Task: estimate the ML-r2SCAN result for orthorhombic Sr8RuIr2 (space group No. 71).
Answer: ρλ product along the least favorable axis 54 ×10⁻¹⁶ Ω m²